Estimates from a network trained on simulations for possibly hypothetical materials (not calculations):

Calculations on AgZn11Al12Sr3 (Cmcm, orthorhombic) with ML-r²SCAN yield an ω_p of 3.63 eV. With ML-r²SCAN, we obtain for Cd2Gd (P6/mmm, hexagonal) an ω_p of 4.75 eV. Calculations on In3B3Pd2 (Pmmm) with ML-r²SCAN yield an ω_p of 5.18 eV. With ML-r²SCAN, we obtain for Hf2MgSnPt4 (P4/mmm) an ω_p of 5.36 eV. Calculations on Sr4Ca2VZn27Ga2 (P4/mmm) with ML-r²SCAN yield an ω_p of 3.45 eV. Calculations on Pd8In2As (R3m) with ML-r²SCAN yield an ω_p of 4.23 eV. With ML-r2SCAN, from the Fermi surface, we obtain for Nb7O13 (P-1, triclinic) a direction-averaged plasma frequency of 0.97 eV. With ML-r²SCAN, we obtain for Rh5Ti4Sc (P4/mmm, tetragonal) an ω_p of 4.28 eV. Calculations on La9Sr2Pt (P4/mmm) with ML-r²SCAN yield an ω_p of 2.33 eV. Calculations on Cd3Ti5 (P-1, triclinic) with ML-r²SCAN yield an ω_p of 1.96 eV. With ML-r²SCAN, we obtain for CeGeSAs2 (P21/m) an ω_p of 1.61 eV. Calculations on Eu2MgZn9Ni3 (P-31m) with ML-r²SCAN yield an ω_p of 3.30 eV. Calculations on W2LaGe2C (P4/mmm, tetragonal) with ML-r²SCAN yield an ω_p of 3.78 eV. Calculations on Ta15W8C7N16 (P-4m2) with ML-r²SCAN yield an ω_p of 3.54 eV. With ML-r²SCAN, we obtain for RhHf3 (Cmcm) an ω_p of 2.94 eV. Calculations on Ga8Si8Ge5Pt5 (P-1) with ML-r²SCAN yield an ω_p of 3.04 eV. Calculations on Ag4Ta3AsSe6 (Cc, monoclinic) with ML-r²SCAN yield an ω_p of 1.36 eV. With ML-r²SCAN, we obtain for LaCu2Au4Al (R-3m) an ω_p of 4.98 eV. Calculations on Ca4RuCo5 (P4/mmm) with ML-r²SCAN yield an ω_p of 2.88 eV. Calculations on B2 AlRe with ML-r²SCAN yield a plasma energy ħω_p (r2SCAN) of 7.89 eV. With ML-r²SCAN, we obtain for Zn11NiLa (C2/m, monoclinic) a plasma energy ħω_p (r2SCAN) of 4.72 eV. Calculations on Ga2Nb5Sb (I4/mcm, tetragonal) with ML-r²SCAN yield an ω_p of 2.68 eV. With ML-r²SCAN, we obtain for MgSc2PdRh12 (R-3m) an ω_p of 4.31 eV. With ML-r²SCAN, we obtain for Cu4GePbSe8 (I-42m, tetragonal) an ω_p of 2.56 eV.